Surrogate-model predictions for possibly hypothetical materials (not simulated directly).

crystal	symmetry	case	theory	result
BiCaO3 (120)	P2_1/c	from the bulk band edges	ML-HSE06 hybrid DFT	E_vac − E_VBM 5.16 eV
In6Al2CeP10	P-43m	-	ML-GW (G0W0@r²SCAN)	predicted E_g 0.69 eV